These calculated values have been blurred a little, so none is exact

Formula & System & Theory & Fermi-level-dependent binding energy at mid-gap [eV] \\
\hline
beta-Ga2O3 & substitutional Be on the Ga site and F occupying one O site side by side & approximate HSE06 & 1 \\